Estimated by a model fitted to DFT

We ran estimated HSE06 on the K–As complex (K_i–As_Si) in α-quartz SiO2 (P3221) (remark: shallow levels aren't counted) and found that its (+2/+1) charge transition level above the VBM is 2.9 eV.
We ran ML-predicted HSE06 on Na on Hf's site next to interstitial Mn in HfO2 (Pca21) and found that its binding energy of the complex (Na_Hf^-3 + Mn_i^+3 ⇌ (Na_Hf–Mn_i)^0, isolated defects minus complex) is 2.87 eV.
When the Nb–K complex (Nb_Ge–K_Ge) in rutile GeO2 (P42/mnm) is calculated with ML-HSE06, the binding energy of the complex (neutral defects, isolated defects minus complex) is 3.78 eV.
We ran ML-HSE06 on the W–B complex (W_Al–B_Al) in theta-Al2O3 (remark: shallow levels aren't counted) and found that its (-1/-2) charge transition level below the CBM is 0.19 eV.
When Al on Ti's site next to interstitial Cu in tetragonal SrTiO3 (I4/mcm) is calculated with ML-estimated HSE06 (remark: shallow levels aren't counted), the (+1/0) charge transition level above the VBM is 1.77 eV.
When the Mn–C complex (Mn_i–C_Ge) in diamond-cubic Ge is calculated with estimated HSE06, the binding energy of the complex (C_Ge^0 + Mn_i^+1 ⇌ (C_Ge–Mn_i)^+1, isolated defects minus complex) is 0.29 eV.
When the N–Br complex (N_i–Br_Te) in cubic ZnTe is calculated with ML-estimated HSE06, the binding energy of the complex (E_F at midgap, isolated defects minus complex) is 0.84 eV.
We ran estimated HSE06 on the Y–Hf complex (Y_Si–Hf_Si) in beta-Si3N4 (P63/m) and found that its binding energy of the complex (neutral defects, isolated defects minus complex) is 0.24 eV.
We ran surrogate HSE06 on Na on In's site next to Ti on In's site in zinc-blende InP (F-43m) (remark: shallow levels aren't counted) and found that its (0/-1) charge transition level below the CBM is 1.23 eV.
When the Li–B complex (Li_i–B_Al) in w-AlN is calculated with surrogate HSE06, the binding energy of the complex (B_Al^0 + Li_i^+1 ⇌ (B_Al–Li_i)^+1, isolated defects minus complex) is 0.49 eV.
We ran estimated HSE06 on interstitial F next to interstitial F in 3C-SiC (F-43m) and found that its binding energy of the complex (F_i^+1 + F_i^+1 ⇌ (F_i–F_i)^+2, isolated defects minus complex) is 1.16 eV.
We ran ML-estimated r²SCAN on interstitial Co diffusion in zincblende GaP (q = +1) and found that its migration barrier is 0.67 eV.
When the Zn–Mg complex (Zn_Mo–Mg_Mo) in 2H-MoS2 (P63/mmc) is calculated with ML-estimated HSE06 (remark: shallow levels aren't counted), the (-1/-2) charge transition level above the VBM is 0.64 eV.
We ran estimated HSE06 on the Mo–As complex (Mo_Be–As_Be) in wurtzite BeO (P63mc) (remark: shallow levels aren't counted) and found that its (+1/0) charge transition level below the CBM is 4.32 eV.
We ran ML-estimated HSE06 on the Zn–Cu complex (Zn_Ga–Cu_Ga) in zincblende GaSb and found that its binding energy of the complex (E_F at midgap, isolated defects minus complex) is -0.34 eV.
We ran ML-HSE06 on the F–As complex (F_As–As_Ga) in cubic GaAs (remark: shallow levels aren't counted) and found that its (+2/0) charge transition level above the VBM is 0.54 eV.